Neural-network predictions for possibly hypothetical materials.

We ran ML-DFT-r2SCAN on amorphous SiO2/HfO2 with an oxide layer of 50% Po and 50% Sm (remark: a learned potential made the glass; this method failed a lab check; the HfO2 is largely crystalline) and found that its threshold shift is -0.759 V.
We ran an ML model of a dielectric-dependent hybrid + SOC on KTa0.25Nb0.75O3/SrZr0.75Sn0.25O3 on NdInO3(001) (remark: this method failed a lab check) and found that its hole barrier from the first layer into the second is 0.66 eV.
We ran ML-DFT-r2SCAN on a (110)-oriented surface of CaRh2O4 in Fd-3m (from the bulk band edges) and found that its ionization potential is 4.38 eV.
When Ca3Mn2ZrO9 in I-42d is calculated with ML-r2SCAN+U, the predicted band gap is 1.75 eV.
We ran an ML model of the study of a defect (r2SCAN, against HSE06's band edges) on Zn on Na's site in NaC4N3 in P-1 (remark: further charges may be stable) and found that its defect's formation energy in mid-gap, under the growth that favours it is 1.65 eV.
When Lu6Sc4Si10O35 in P4/mmm (at 300 K) is calculated with ML-DFT-r2SCAN, the isotopically pure lattice thermal conductivity is 4.7 W/(m K).
When Th5S8 in R-3m is calculated with ML-DFT-r2SCAN, the plasma frequency is 1.82 eV.
We ran ML-r2SCAN with HSE06 band edges on the 6H-SiC (0001)/RhSi interface (remark: this method failed a lab check) and found that its electron barrier is 1.36 eV.
We ran ML-r2SCAN+rVV10 on C15H9BS2 in P-1 and found that its hole mass is 4.9 m_e.
When a (10-10)-oriented surface of CoSi4 in P3121 is calculated with ML-DFT-r2SCAN, the work function is 4.70 eV.
We ran ML-DFT-r2SCAN on Ba2NbO3N in Cmcm (remark: without LO-TO splitting) and found that its top optical phonon is 865 cm⁻¹.
We ran ML-r2SCAN+rVV10 on WO3-SnO2-GeO2 glass (molar ratio 42:34:24) (remark: a learned potential made the glass) and found that its Young's modulus is 56 GPa.
When 1L MoSSe (S side down)/VSe2 is calculated with ML-r2SCAN+rVV10 with HSE06 band edges (remark: this method failed a lab check), the electron barrier is 0.77 eV.
When the Si–Si0.7Ti0.3O1.45N0.36 interface is calculated with ML-r2SCAN with hybrid band edges (remark: a learned potential made the glass; this method failed a lab check), the electron barrier is 1.11 eV.
We ran an ML model of the study of adsorption in HSE06+D4 (starting from r2SCAN's structures) on a (210)-oriented surface of PtBiSb in P213 and found that its adsorption energy of CO by HSE06+D4 is -1.07 eV.
When ScAl3Te2O12 in P1 is calculated with ML-DFT-r2SCAN, the shear modulus is 113 GPa.
When a neutral C monovacancy (VC) in ZrTi3C4 in R-3m (C-rich) is calculated with ML-DFT-r2SCAN, the defect formation energy is 0.50 eV.
When a (100)-oriented surface of Na2Al3Ag4B3O12 in P21 is calculated with ML-DFT-r2SCAN, the ionization potential is 5.31 eV.
When NbSmO4 in I41/amd is calculated with ML-G₀W₀@HSE06 with spin-orbit coupling (remark: 4f levels left out), the predicted band gap is 6.55 eV.
We ran ML-DFT-r2SCAN on a neutral N monovacancy (v(N)) in Ca6Ta4V5N19 in Cmce (N-rich) and found that its defect formation energy is 1.75 eV.
When Mg4ZnCdP4 in P-4b2 is calculated with ML-DFT-r2SCAN, the mean electron mass is 0.32 electron masses.
We ran ML-r2SCAN+rVV10 with HSE06 band edges on Pm-3m TbMg(100) on I41/amd TiO2(112) (remark: this method failed a lab check; 4f levels left out) and found that its electron barrier is 0.13 eV.
We ran ML-DFT-r2SCAN on a (100)-oriented surface of Sr4Al6O13 in P21 and found that its ionization potential is 5.04 eV.
We ran ML-r2SCAN+rVV10 on a (03-1)-oriented surface of Cs2GeO2 in P-1 and found that its ionization potential is 2.29 eV.
When a (001)-oriented surface of Cu6Ag2SnGe4Sb3 in Cmmm is calculated with ML-DFT-r2SCAN, the surface energy is 0.55 J/m².
We ran ML-DFT-HSE06 on Au2HoTi3S8 in R-3m (remark: 4f levels left out) and found that its predicted band gap is 0.00 eV.
We ran ML-r2SCAN+rVV10 on SiO2-GeO2-La2O3-CaO glass (molar ratio 50:31.1:11.1:7.8) (remark: a learned potential made the glass) and found that its formation energy is -2.81 eV/atom.
When C5H13N3O5 in P21 is calculated with ML-r2SCAN+rVV10, the predicted band gap is 4.44 eV.
When a (001)-oriented surface of GaIr3 in Pnma is calculated with ML-RPBE, the adsorption energy of Cl by RPBE is -0.71 eV.
When a (0001)-oriented surface of AlS in P63/mmc (from the bulk band edges) is calculated with ML-r2SCAN+rVV10, the ionization potential is 5.92 eV.
When In (101) deposited on bismite-type Bi2O3 (−101) is calculated with ML-r2SCAN+rVV10 with HSE06 band edges, the electron barrier is 1.21 eV.
We ran ML-r2SCAN+rVV10 on BeIn2Se4 in I-4 and found that its static permittivity is 10.1.